# Surrogate-model predictions for known or invented materials

At the ML-r²SCAN+rVV10 level, 1L ZrSe2 contacted by W (100) shows an unrelaxed separation energy per unit area of 2.4 J/m^2.

According to ML-r²SCAN+rVV10, the (001) surface of barium palladium hydride Ba2PdH4 (space group No. 62) has an ionization potential of 3.0 eV.